Machine-learning estimates, not calculations

With ML-estimated r2SCAN+rVV10, we obtain for the Ir(111)/InTaO4(010) interface (remark: this method failed a lab check: a work of adhesion's change between two substrates) a work of separation of 1.6 J/m².

With ML-estimated r2SCAN+rVV10, we obtain for the Ir(111)/SrF2(111) interface (remark: this method failed a lab check: a work of adhesion's change between two substrates) a work of separation of 0.6 J/m².

With ML-estimated r2SCAN+rVV10, we obtain for Pnma TiB(001) on Pna21 ZnCl2(010) (remark: this method failed a lab check: work of separation) a work of separation of 2.1 J/m².

With ML-estimated r2SCAN+rVV10, we obtain for a film of Fm-3m Rh(110) on I4_1/a BaMoO4(112) (remark: this method failed a lab check: work of separation) a work of separation of 1.2 J/m².

With ML-estimated r2SCAN+rVV10, we obtain for a film of Pm-3m Sr3SnO(110) on Fd-3m Bi2Ir2O7(110) a work of separation of 2.1 J/m².

With ML-estimated r2SCAN+rVV10, we obtain for a film of I4/mcm Mo5Si3(110) on P6_3/mmc Ru(10-10) a work of separation of 5.1 J/m².

Calculations on a film of Fddd TiSi2(001) on P6_3/mmc Sr(0001) with ML-estimated r2SCAN+rVV10 yield a work of separation of 1.7 J/m².

With ML-estimated r2SCAN+rVV10, we obtain for Fm-3m K2S(111) on C2/c ZnSiO3(100) a work of separation of 1.2 J/m².